At the ML-r2SCAN+rVV10 level, Pm-3m TmTl(111) on Pm-3m TaIr3(111) shows a contact potential of -2.00 eV. At the ML-DFT-r2SCAN level, AgGeTeO₆ in C2/c (at 300 K) shows a lattice thermal diffusivity of 3.82 mm²/s. At the ML-DFT-r2SCAN level, Ca₂Nb₉Sn₃O₂ in R3m shows an interband ε2 (1 eV) of 33.7. According to ML-DD-r2SCANH with spin-orbit coupling, SrNa₂SiSe₄ in I222 has an excess of the least direct gap over the band gap by DD-r2SCANH of 0.000 eV. According to ML-DFT-r2SCAN, Na2MgAl2Ni in P-1 has a width of hyperbolic range of 0.000 eV. At the ML-r2SCAN+rVV10 level, BaMn₂BiAs in P-42m (at 300 K) shows a lattice thermal diffusivity of 1.71 mm²/s. At the ML-DFT-r2SCAN level, Y3Al4Ge4 in Immm shows a transverse sound speed of 2.22 km/s. At the ML-DFT-r2SCAN level, Cu₅Au₅In₂ in C2/m shows an interband ε2 (0.75 eV) of 44.2. According to ML-DFT-r2SCAN, BaIn2Si8 in C2/m has an absorption of a small sphere in water (700 to 1350 nm) of 3.11 μm²/μm³. At the ML-r2SCAN+rVV10 level, P4/nmm NdOBr(001) on P4/nmm BaZrN2(001) shows a shortest distance across of 3.44 Å. According to ML-r2SCAN+rVV10, LaAlSe3 in Pm has a mean phonon frequency of 162 cm-1. At the ML-DFT-r2SCAN level, In₂CuGeS₄ in P-42m shows a volume of 22.9 Å³/atom. According to ML-DFT-r2SCAN, Au₂MnMg in Fm-3m has a colour CIELAB (L*) of 83.8. At the ML-DFT-r2SCAN level, Ta5VRh2 in P-4m2 shows an elastic constant (C66) of 86.7 GPa. At the ML-r2SCAN+rVV10 level, C₁₉H₁₇ClO₂ in P-1 shows a hole density of states mass of 9.1 m_e. At the ML-r2SCAN+rVV10 level, Y₆GeSb₃S₂ in C2/m shows an absorption of a small sphere in water (700 to 1350 nm) of 6.08 μm²/μm³.